Estimated by a model fitted to DFT

Calculations on an Al (100)/Nb$_{3}$S$_{4}$ (10$\bar{1}$0) stack with estimated r2SCAN+rVV10 yield a work of interfacial separation of 1.69 J/m².
Calculations on an YGa$_{2}$ (10$\bar{1}$1)/4H SiC (11$\bar{2}$0) stack with estimated r2SCAN+rVV10 (remark: this method failed a lab check: work of separation) yield a work of interfacial separation of 2.2 J/m².
Calculations on Fe (110) on a V$_{2}$C (111) (ζ-Fe2N type) substrate with estimated r2SCAN+rVV10 (remark: this method has passed no lab check, and failed one on pairs that react) yield a work of separation (WoS) of 4.27 J/m².
Calculations on Pmn21 Cu2MgSiSe4(010) on I41/amd TiO2(101) with estimated r2SCAN+rVV10 yield a work of interfacial separation of 0.29 J/m².
Calculations on a VB (111)/CoSn$_{2}$ (100) stack with estimated r2SCAN+rVV10 yield a work of interfacial separation of 1.97 J/m².
With estimated r2SCAN+rVV10, we obtain for a LaSb (100)/Ru (0001) stack a work of interfacial separation of 2.5 J/m².
With estimated r2SCAN+rVV10, we obtain for a BaSe$_{3}$ (001)/Ca$_{4}$Bi$_{2}$O (001) stack a work of interfacial separation of 0.63 J/m².
With estimated r2SCAN+rVV10, we obtain for an YPd$_{3}$ (111)/Be (0001) stack a work of interfacial separation of 3.43 J/m².
With estimated r2SCAN+rVV10, we obtain for a Ni$_{3}$Ge (100)/Ca$_{3}$SnO (100) stack (remark: this method failed a lab check: work of separation) a work of interfacial separation of 1.47 J/m².
Calculations on P-62m TaN(11-20) on Pnma SrCaGe(100) with estimated r2SCAN+rVV10 (remark: this method failed a lab check: work of separation) yield a work of interfacial separation of 1.44 J/m².
Calculations on Fd-3m Ti2C(100) on Pm-3m ThRh3(110) with estimated r2SCAN+rVV10 yield a work of interfacial separation of 4.78 J/m².
With estimated r2SCAN+rVV10, we obtain for a WC (10$\bar{1}$0)/Mo$_{2}$N (101) stack a work of interfacial separation of 5.26 J/m².
Calculations on a NbGa$_{3}$ (101)/Pt (111) stack with estimated r2SCAN+rVV10 yield a work of interfacial separation of 4.22 J/m².
Calculations on Cmcm CaAg(010) on Pmmn RuB2(100) with estimated r2SCAN+rVV10 yield a work of interfacial separation of 2.8 J/m².
Calculations on Pm-3m LaZn(110) on F-43m ZnTe(110) with estimated r2SCAN+rVV10 (remark: this method failed a lab check: work of separation) yield a work of interfacial separation of 1.34 J/m².
With estimated r2SCAN+rVV10, we obtain for Fddd TiSi2(111) on Fm-3m BaO(100) (remark: this method failed a lab check: work of separation) a work of interfacial separation of 1.1 J/m².
Calculations on P42/mnm ZnF2(100) on Pnma NdRhO3(001) with estimated r2SCAN+rVV10 yield a work of interfacial separation of 1.92 J/m².
With estimated r2SCAN+rVV10, we obtain for a TaRu (101)/CaTi$_{2}$O$_{4}$ (021) stack a work of interfacial separation of 3.54 J/m².
With estimated r2SCAN+rVV10, we obtain for a ZrTe$_{2}$ (0001)/Cr (111) stack a work of interfacial separation of 1.97 J/m².
Calculations on I4/mmm La2BiO2(101) on Cmcm YGe(010) with estimated r2SCAN+rVV10 yield a work of interfacial separation of 1.63 J/m².
Calculations on a NbAs$_{2}$ (20$\bar{1}$)/Ca$_{3}$WO$_{6}$ (10$\bar{1}$) stack with estimated r2SCAN+rVV10 (remark: this method failed a lab check: work of separation) yield a work of interfacial separation of 1.07 J/m².
With estimated r2SCAN+rVV10, we obtain for a PbI$_{2}$ (0001)/BaSnO$_{3}$ (110) stack a work of interfacial separation of 0.38 J/m².
Calculations on Fm-3m La(100) on P42/mnm MgF2(100) with estimated r2SCAN+rVV10 (remark: this method failed a lab check: work of separation) yield a work of interfacial separation of 0.64 J/m².
With estimated r2SCAN+rVV10, we obtain for a FePt (100)/Co$_{2}$Si (001) stack a work of interfacial separation of 5.2 J/m².